Formula; Symmetry; Functional; Bulk modulus [GPa]
Ir7Ga14Al8Ca3; No. 6; ML-r2SCAN; 110
Cu10Al6NbY; No. 38; ML-r2SCAN; 133
Ba2Ti3MoO12; R-3m; ML-r²SCAN+U; 113
Au2Rh5Pd2Zn; No. 5; ML-r2SCAN; 202
Bi3Sc5Te; No. 193; ML-r2SCAN; 71
PrMn4As12; Im-3; ML-r2SCAN; 68
La2Al6Mo2Rh; P-3m1; ML-r2SCAN; 100
AuZrTeO6; No. 15; ML-r2SCAN; 91
Zn4Au2Mg3; No. 12; ML-r2SCAN; 76
Bi2Sc2La2S; No. 139; ML-r²SCAN+rVV10; 65
Ga2Ca2Te2S3; No. 164; ML-r²SCAN+rVV10; 28
YLaPt; R3; ML-r2SCAN; 60
NiZn2Sc2BaB3; No. 115; ML-r2SCAN; 69
Ca2NiCu3; R-3m; ML-r2SCAN; 81
Ru2Ge3; No. 15; ML-r2SCAN; 171
AuMn2V3; No. 123; ML-r2SCAN; 110
CuGeS3; No. 88; ML-r²SCAN+rVV10; 28
Al2ScBa3O8; No. 12; ML-r2SCAN; 103
Mn2YbP2; No. 139; ML-r2SCAN; 64
PbAg2F12; P-4m2; ML-r²SCAN+rVV10; 26
ScZrAsGe; P4/mmm; ML-r2SCAN; 104
Ru2Cr2Ta14Ac; No. 55; ML-r2SCAN; 182
Ti4Cr6PC7N2; C2/m; ML-r2SCAN; 248
SrNiRh2Ga4; R-3m; ML-r2SCAN; 87
Zn5Au3Ag; No. 193; ML-r2SCAN; 117
MgRhLa2Ge4; No. 38; ML-r2SCAN; 83
Hg2SeS; No. 156; ML-r²SCAN+rVV10; 54
Ru3Zn; No. 139; ML-r2SCAN; 250
Hf13Y; No. 226; ML-r2SCAN; 99
Co4Sn5Sb5Ir4; No. 164; ML-r2SCAN; 136
AlZn2Ag5; No. 107; ML-r2SCAN; 104
Ca(BF4)2 (calcium tetrafluoroborate); No. 82; ML-r²SCAN+U+rVV10; 20